Q: What does ML-r²SCAN with HSE06's shift give for B:H glass (13 at.% H, 2.230 g/cc) (remark: a learned potential made the glass; this method failed a lab check)?
A: The n at 633 nm is 3.42.

Q: What does ML-r²SCAN shifted to the HSE06 gap give for HfPF (space group R-3m)?
A: The nc(589 nm) is 3.21.

Task: estimate the ML-r²SCAN result for CaNiSiN (space group P4/nmm).
Answer: imaginary part of the dielectric constant at a wavelength of 633 nm 7.0

Task: estimate the ML-r²SCAN+U result for Pb2FeYO5 (space group P1).
Answer: phonon free energy Fph(600 K) -108 meV atom⁻¹

Task: estimate the ML-HSE06 result for the (001) surface plane of Pb2P3O6Br (space group P2_1/m) (from the bulk band edges).
Answer: electron affinity (EA) 2.50 eV

Task: estimate the ML-r²SCAN result for Sr2AuGe3 (space group Fmmm).
Answer: small-sphere absorption in water over the 700–1350 nm range 5.78 μm²/μm³

Q: What does ML-r²SCAN+rVV10 shifted to the HSE06 gap give for RbPaH2Cl8 (space group P-1)?
A: The α_dir(589 nm) is 0.0 per μm.

Q: What does ML-r²SCAN give for ZnHgSbPd4 (space group C2)?
A: The ε2^inter(1.5 eV) is 21.1.

Task: estimate the ML-r²SCAN result for SrMgAuZn (space group F-43m).
Answer: reflectance (λ = 633 nm) 82.7 %

Q: What does ML-r²SCAN give for Ga2MnCo (space group C2/m)?
A: The volume is 13.8 Å3/atom.

Q: What does ML-r²SCAN+rVV10 give for Cmcm YGe(001) on P2/c InNbO4(010)?
A: The minimum atom–atom distance between film and substrate is 2.18 Å.

Task: estimate the ML-r²SCAN+rVV10 result for Cs3TbBr6 (space group R-3).
Answer: zero-point energy 14.4 meV atom⁻¹